Learned estimates of DFT results for possibly hypothetical materials

With ML-r²SCAN+rVV10, we obtain for the (100) surface of LaTm3S6 (P21/m) (remark: 4f levels left out) an IP of 5.82 eV.

Calculations on Tm11Ba2K3Te18S3 (#4) with ML-r²SCAN+rVV10 yield a m_h* of 0.68 m0.

With ML-DFT-HSE06, we obtain for the H3O5Cl(11-2) surface (#14) (from the bulk band edges) an IP of 9.71 eV.

With ML-DFT-r2SCAN, we obtain for TlAsS2O8 (#148) a m_h* of 3.5 m0.

With ML-r²SCAN+rVV10, we obtain for Al0.41B0.28Na0.22Ti0.09O1.325 glass (remark: a learned potential made the glass) a Young modulus of 66 GPa.

Calculations on MoAl3O6 (#146) with ML-r²SCAN+U yield an average electron effective mass of 3.3 m0.

With ML-DFT-PBEsol, we obtain for Hf5Ge2C3 (#166) a bulk resistivity at room temperature of 17.3 μΩ·cm.

With ML-DFT-r2SCAN, we obtain for the (010) surface of K2LiAlF6 (P21/m) a surface energy of 0.43 J m⁻².